Estimates for ideal, clean interfaces

When Be(0001) on CaCO3(10−14) (calcite structure) is calculated with ML-estimated r2SCAN+rVV10 (remark: this method failed a lab check: a work of adhesion's change between two substrates), the work of separation W_sep is 0.68 J m-2.

When ZrGe(110) on LaFeO3(100) is calculated with ML-estimated r2SCAN+rVV10 (remark: this method failed a lab check: work of separation), the work of separation W_sep is 2.12 J m-2.

We ran ML-estimated r2SCAN+rVV10 on PdHg(101) on AlNbO4(20-1) (remark: this method failed a lab check: work of separation) and found that its work of separation W_sep is 0.41 J m-2.

When NaScO2(10-11) on hexagonal GaN(10-10) is calculated with ML-estimated r2SCAN+rVV10, the work of separation W_sep is 1.94 J m-2.

When ScRh3(111) on NbBO4(100) is calculated with ML-estimated r2SCAN+rVV10 (remark: this method failed a lab check: work of separation), the work of separation W_sep is 1.79 J m-2.

When ErMg(111) on Er(0001) is calculated with ML-estimated r2SCAN+rVV10, the work of separation W_sep is 2.34 J m-2.

When Fd-3m LaNi2(100) on Pm-3m ZrRu(100) is calculated with ML-estimated r2SCAN+rVV10, the work of separation W_sep is 3.53 J m-2.

When PrPt2(100) on Bi2SiO5(110) is calculated with ML-estimated r2SCAN+rVV10 (remark: this method failed a lab check: work of separation), the work of separation W_sep is 2.67 J m-2.

We ran ML-estimated r2SCAN+rVV10 on BaMgF4(010) on Sr2NBr(10-14) and found that its work of separation W_sep is 0.73 J m-2.

When MnPd(001) on RbAu(100) is calculated with ML-estimated r2SCAN+rVV10 (remark: this method failed a lab check: work of separation), the work of separation W_sep is 1.56 J m-2.

We ran ML-estimated r2SCAN+rVV10 on Cu(001) on CaTiO3(100) (orthorhombic perovskite structure) (remark: this method failed a lab check: a work of adhesion's change between two substrates) and found that its work of separation W_sep is 1.05 J m-2.

We ran ML-estimated r2SCAN+rVV10 on IrSi(011) on Zr2Se(100) and found that its work of separation W_sep is 2.2 J m-2.

We ran ML-estimated r2SCAN+rVV10 on hexagonal C(0001) on HfH2(112) and found that its work of separation W_sep is 1.09 J m-2.

We ran ML-estimated r2SCAN+rVV10 on Co2B(110) on Sr(10-10) and found that its work of separation W_sep is 3.11 J m-2.

When Fm-3m HfN(100) on P4/mbm Nb3B2(100) is calculated with ML-estimated r2SCAN+rVV10, the work of separation W_sep is 3.76 J m-2.

When I-4 ZnGa2S4(100) on Pm-3m K3AuO(100) is calculated with ML-estimated r2SCAN+rVV10, the work of separation W_sep is 1.06 J m-2.

When Pm-3m YMg(100) on Fm-3m Ca(111) is calculated with ML-estimated r2SCAN+rVV10, the work of separation W_sep is 1.31 J m-2.

We ran ML-estimated r2SCAN+rVV10 on BaPd(010) on Mo2N(001) and found that its work of separation W_sep is 1.23 J m-2.

We ran ML-estimated r2SCAN+rVV10 on HoTl(100) on cubic ZnS(100) (remark: this method failed a lab check: work of separation) and found that its work of separation W_sep is 2.68 J m-2.

We ran ML-estimated r2SCAN+rVV10 on P4132 Mo3Al2C(100) on Pm-3m Sc3InN(100) and found that its work of separation W_sep is 3.92 J m-2.

We ran ML-estimated r2SCAN+rVV10 on NaScO2(0001) on BaBiO3(001) and found that its work of separation W_sep is 1.43 J m-2.

When Ti3O(10-10) on Ag4SiO4(110) is calculated with ML-estimated r2SCAN+rVV10 (remark: this method failed a lab check: work of separation), the work of separation W_sep is 3.8 J m-2.

We ran ML-estimated r2SCAN+rVV10 on Cmcm YGe3(001) on P63/mmc NiSb(10-10) and found that its work of separation W_sep is 1.23 J m-2.

When Fm-3m HoTe(100) on I41/amd Sn(100) is calculated with ML-estimated r2SCAN+rVV10, the work of separation W_sep is 1.36 J m-2.